| Crystal | Space group | Case | Theory | Isotopically pure lattice thermal conductivity [W/(m·K)] |
|---|---|---|---|---|
| NbGaRu2O10 | P21/c | at 300 K | ML-DFT (r2SCAN) | 4.2 |